Estimates, from a fitted model

Columns: ML-estimated total thermal conductivity [W/(cm K)]; ML-estimated formation enthalpy per atom [eV/atom]
Ca₂Ta₂Cd₂As₄O₁₉: 0.0175 -2.19
AlOF: 0.250 -3.73
GdCdSO (P4/nmm): 0.0230 -2.27
CuNiSb₂O₇: 0.057 -1.41
Tl3SbSe3: 0.00318 -0.35
Ho3P4: 0.0426 -1.43
Ti2NiO5: 0.0389 -2.77
MnP3: 0.101 -0.35